Neural-network predictions for real and hypothetical materials (not calculations).

## amorphous HfO2 with a crystalline AuRu overlayer, with 2 O/nm² at the interface
ML-r2SCAN results
remark: a learned potential made the glass
unrelaxed W_sep: 1.7 J m-2

## amorphous ZrO2 with a W3Tl overlayer
ML-r2SCAN results
remark: a learned potential made the glass
unrelaxed W_sep: 0.9 J m-2

## crystalline Os3Tc on amorphous Al2O3
ML-r2SCAN results
remark: a learned potential made the glass
unrelaxed W_sep: 1.5 J m-2

## crystalline Au3NbN4 on amorphous HfO2
ML-r2SCAN results
remark: a learned potential made the glass
unrelaxed W_sep: 1.7 J m-2

## amorphous HfO2 with a LaHf overlayer
ML-r2SCAN results
remark: a learned potential made the glass
unrelaxed W_sep: 3.0 J m-2

## amorphous ZrO2 with a Nb3Tl overlayer, with 2 O/nm² at the interface
ML-r2SCAN results
remark: a learned potential made the glass
unrelaxed W_sep: 2.7 J m-2

## amorphous SiO2 with a Fe3Ir overlayer
ML-r2SCAN results
remark: a learned potential made the glass
unrelaxed W_sep: 1.4 J m-2

## amorphous HfO2 with a crystalline Zr3Tl overlayer
ML-r2SCAN results
remark: a learned potential made the glass
unrelaxed W_sep: 3.4 J m-2

## amorphous HfSiO4 with a crystalline IrNb overlayer
ML-r2SCAN results
remark: a learned potential made the glass
unrelaxed W_sep: 2.6 J m-2

## amorphous ZrO2 with a TlCr overlayer, with 4.5 O/nm² at the interface
ML-r2SCAN results
remark: a learned potential made the glass
unrelaxed W_sep: 2.1 J m-2

## amorphous Al2O3 with a Zr overlayer, with 2 O/nm² at the interface
ML-r2SCAN results
remark: a learned potential made the glass
unrelaxed W_sep: 3.3 J m-2

## amorphous Al2O3 with a Zr3Mo overlayer
ML-r2SCAN results
remark: a learned potential made the glass
unrelaxed W_sep: 3.5 J m-2

## amorphous ZrO2 with a Ta3Hf overlayer
ML-r2SCAN results
remark: a learned potential made the glass
unrelaxed W_sep: 3.9 J m-2

## crystalline Hf3TaC4 on amorphous ZrO2
ML-r2SCAN results
remark: a learned potential made the glass
unrelaxed W_sep: 2.2 J m-2

## amorphous HfSiO4 with a largely disordered AgZn overlayer
ML-r2SCAN results
remark: a learned potential made the glass
unrelaxed W_sep: 0.4 J m-2

## amorphous Al2O3 with a crystalline Pt3Lu overlayer
ML-r2SCAN results
remark: a learned potential made the glass
unrelaxed W_sep: 2.2 J m-2

## amorphous HfO2 with a Cd3Fe overlayer
ML-r2SCAN results
remark: a learned potential made the glass
unrelaxed W_sep: 0.6 J m-2

## amorphous HfO2 with a crystalline Mo3Ti overlayer
ML-r2SCAN results
remark: a learned potential made the glass
unrelaxed W_sep: 2.9 J m-2

## amorphous HfO2 with a crystalline MoTiN2 overlayer
ML-r2SCAN results
remark: a learned potential made the glass
unrelaxed W_sep: 2.0 J m-2

## MgMo on amorphous ZrO2 with 4.5 O/nm² between them
ML-r2SCAN results
remark: a learned potential made the glass
unrelaxed W_sep: 3.3 J m-2

## amorphous HfSiO4 with a crystalline W3Nb overlayer
ML-r2SCAN results
remark: a learned potential made the glass
unrelaxed W_sep: 2.0 J m-2

## CaIr on amorphous ZrO2
ML-r2SCAN results
remark: a learned potential made the glass
unrelaxed W_sep: 2.9 J m-2

## IrSi on amorphous HfO2
ML-r2SCAN results
remark: a learned potential made the glass
unrelaxed W_sep: 2.0 J m-2

## V3Nb on amorphous Al2O3
ML-r2SCAN results
remark: a learned potential made the glass
unrelaxed W_sep: 3.1 J m-2

## amorphous HfSiO4 with a MnTi overlayer
ML-r2SCAN results
remark: a learned potential made the glass
unrelaxed W_sep: 2.5 J m-2

## ScV on amorphous ZrO2
ML-r2SCAN results
remark: a learned potential made the glass
unrelaxed W_sep: 4.6 J m-2

## amorphous SiO2 with a Hf3Pb overlayer
ML-r2SCAN results
remark: a learned potential made the glass
unrelaxed W_sep: 1.0 J m-2

## amorphous Al2O3 with a Ni3Ba overlayer
ML-r2SCAN results
remark: a learned potential made the glass
unrelaxed W_sep: 1.5 J m-2

## amorphous Al2O3 with a SrV overlayer
ML-r2SCAN results
remark: a learned potential made the glass
unrelaxed W_sep: 2.4 J m-2

## amorphous HfO2 with a crystalline Zr3WN4 overlayer
ML-r2SCAN results
remark: a learned potential made the glass
unrelaxed W_sep: 1.8 J m-2

## amorphous HfSiO4 with a largely disordered Os3Ca overlayer
ML-r2SCAN results
remark: a learned potential made the glass
unrelaxed W_sep: 2.7 J m-2

## amorphous ZrO2 with a largely disordered Zr3Rh overlayer
ML-r2SCAN results
remark: a learned potential made the glass
unrelaxed W_sep: 4.3 J m-2